Machine-learning estimates for known or invented materials.

| formula | space group | case | theory | remark | result |
|---|---|---|---|---|---|
| monoclinic Ru₄Si₅ | P2₁/m, no. 11 | Ru–Si antisite pair, charge: 0 | ML-r2SCAN meta-GGA | - | energy required to interchange two atoms on nearby lattice sites 2.6 eV |
| C₄₉-TiSi₂ contact on β-Ga₂O₃(2̄01) | - | - | ML-r2SCAN meta-GGA | - | interfacial energy -1.8 J/m² |
| amorphous tin-germanium-selenium (51 at.% Sn, 4 at.% Ge and 45 at.% Se) | - | - | ML-r2SCAN+rVV10 | a learned potential made the glass | per-atom formation energy -0.2 eV per atom |
| tetragonal SrWO₄ | I4₁/a, no. 88 | interstitial O, Δμ at the growth limit of lowest defect ΔHf | ML-r2SCAN with HSE06 band edges | further charges may be stable | formation energy ΔEf with the Fermi level at the center of the bandgap 2.4 eV |
| monoclinic InGa₂P₃ | Cc, no. 9 | - | ML-HSE06 hybrid DFT | - | ε∞ 9 |
| RhSb contact on GaAs(001) | - | - | ML-r2SCAN with HSE06 band edges | this method failed a lab check | φBn 0.8 eV |
| 1L antimonene on a Cu(111) electrode | - | - | ML-r2SCAN+rVV10 | - | rigid work of separation 1.2 J/m² |
| monoclinic RbCuO(O₂) | P2₁/c, no. 14 | (121) facet | ML-r2SCAN+U | - | γ_surf 0.2 J/m² |
| Ni7B3 | P63mc | (11-21) surface | ML-GGA-PBEsol | - | γ_surf 2.7 J/m² |
| interface between Pt(001) and MgO(001) (rock salt type) | - | - | ML-r2SCAN+rVV10 | this method failed a lab check | interfacial work of separation 1.1 J/m² |
| trigonal Na₄Ca₂O | P3̄m1, no. 164 | (101̄2) facet | ML-RPBE | - | chlorine adsorption energy calculated with the RPBE functional -2.4 eV |
| Ca2SnSe4 | Ama2 | - | ML-r2SCAN+rVV10 | without LO-TO splitting | highest optical phonon frequency at Γ 263 1/cm |